Machine-learning estimates, not calculations

palladium diantimonide (100) [Pa-3] on tin dioxide (100) [P42/mnm] / estimated r2SCAN+rVV10 (remark: this method failed a lab check: work of separation) / work of separation: 0.67 J/m²
KTbS2(10-14) [R-3m] on lead fluoride (110) [Fm-3m] / estimated r2SCAN+rVV10 / work of separation: 0.71 J/m²